Compound & Symmetry & Theory & Result \\
\hline
Rb4Y3NpS8 & R-3m & ML-r2SCAN & hole effective mass 3.05 m0 \\
Gd11InAl20O48 & F222 & ML-r2SCAN & hole effective mass 6.1 m0 \\
Cs4MnCl6 (cesium manganese chloride) & #167 & ML-r2SCAN+rVV10 & hole effective mass 19.6 m0 \\
CaDy2O4 & Fd-3m & ML-r2SCAN+rVV10 & hole effective mass 2.34 m0 \\
CoTiN2 (cobalt titanium nitride) & #33 & ML-r2SCAN & hole effective mass 3.20 m0 \\
Ta2TcPb4F20 (tantalum technetium lead fluoride) & #2 & ML-r2SCAN & hole effective mass 31.7 m0 \\
Ba8Al3Ag4BiS16 & #2 & ML-r2SCAN+rVV10 & hole effective mass 2.74 m0 \\
Rb4LiIBr4 & P21 & ML-r2SCAN+rVV10 & hole effective mass 6.2 m0 \\
Mo4Se8S27 & #44 & ML-r2SCAN+rVV10 & hole effective mass 5.4 m0 \\
Mg2As2O7 & P21/c & ML-r2SCAN & hole effective mass 4.3 m0 \\
C15H20Au2O2 & #5 & ML-r2SCAN+rVV10 & hole effective mass 4.2 m0 \\
P16H8Cl2N6TeO4 & #2 & ML-r2SCAN+rVV10 & hole effective mass 4.5 m0 \\
Ra16Mn7H40Ir & #107 & ML-r2SCAN & hole effective mass 11.3 m0 \\
Rb2NaSr2Y2Br13 & #123 & ML-r2SCAN+rVV10 & hole effective mass 2.74 m0 \\
SnCrO6 (tin chromium oxide) & #6 & ML-r2SCAN+rVV10, averaged at 300 K & ⟨mh*⟩ 5.7 m0 \\
Zn3AsBr3 & #6 & ML-r2SCAN+rVV10 & hole effective mass 0.41 m0 \\
NaNpV2O8 (sodium neptunium vanadium oxide) & #12 & ML-r2SCAN & hole effective mass 12.4 m0 \\
LaAlSe3 (lanthanum aluminum selenide) & #40 & ML-r2SCAN+rVV10 & hole effective mass 0.93 m0 \\
Cu2UO2(VO4)2 & C2/m & ML-r2SCAN & hole effective mass 7.1 m0 \\
SmBiS3 & P21/m & ML-r2SCAN+rVV10, averaged at 300 K & ⟨mh*⟩ 0.88 m0 \\
CaCdPH & #166 & ML-r2SCAN & hole effective mass 0.54 m0 \\
Ra2Ta2O7 (radium tantalum oxide) & #63 & ML-r2SCAN & hole effective mass 2.96 m0 \\
Sr3Co2B2N6 & #194 & ML-r2SCAN & hole effective mass 2.65 m0 \\
Ba2CdWO6 (barium cadmium tungsten oxide) & #1 & ML-r2SCAN & hole effective mass 1.83 m0 \\
Hf2GeN4 & #145 & ML-HSE06 with spin-orbit coupling where it matters, averaged at 300 K, over all directions & average hole effective mass (HSE06) 1.94 m0 \\
K2ZrH6 (potassium zirconium hydride) & #40 & ML-r2SCAN & hole effective mass 1.94 m0 \\
KNiPO4 & #33 & ML-r2SCAN+U & hole effective mass 12.5 m0 \\
Sr3Mg2P4 (strontium magnesium phosphide) & #12 & ML-r2SCAN & hole effective mass 0.59 m0 \\
K2Rb4Th3S9 (potassium rubidium thorium sulfide) & #12 & ML-r2SCAN+rVV10 & hole effective mass 3.5 m0 \\
Rb6Zn3CrGe6Se20 & #2 & ML-r2SCAN+rVV10 & hole effective mass 6.2 m0 \\
PbSn3Se4 & P21/m & ML-r2SCAN+rVV10 & hole effective mass 0.37 m0 \\
K2Cr2HSbO10 & P3221 & ML-r2SCAN & hole effective mass 15.4 m0 \\